Neural-network predictions for possibly hypothetical materials (not calculations)

* AgVO(SO3)2 (Cmcm): ML-r2SCAN+rVV10 (remark: without LO-TO splitting) highest phonon wavenumber at q = 0 (without LO–TO splitting) 1197 cm⁻¹
* Ni2CrSe4 (C2/m): ML-r²SCAN (remark: without LO-TO splitting) highest phonon wavenumber at q = 0 (without LO–TO splitting) 257 cm⁻¹
* YbSm2Co3O9 (Pnma): ML-HSE (remark: without LO-TO splitting) highest phonon wavenumber at q = 0 (without LO–TO splitting) 713 cm⁻¹
* Ba3AlSb2O9 (Cm): ML-r²SCAN (remark: without LO-TO splitting) highest phonon wavenumber at q = 0 (without LO–TO splitting) 738 cm⁻¹
* CoGe (C2/m): ML-r²SCAN (remark: without LO-TO splitting) highest phonon wavenumber at q = 0 (without LO–TO splitting) 336 cm⁻¹
* Cu3Ni9Pd3Au (I4mm): ML-r²SCAN (remark: without LO-TO splitting) highest phonon wavenumber at q = 0 (without LO–TO splitting) 285 cm⁻¹
* Cu10Ge7Pt14Rh (P63/mmc): ML-r²SCAN (remark: without LO-TO splitting) highest phonon wavenumber at q = 0 (without LO–TO splitting) 262 cm⁻¹
* AlBO3 (R-3c): ML-r²SCAN (remark: without LO-TO splitting) highest phonon wavenumber at q = 0 (without LO–TO splitting) 1281 cm⁻¹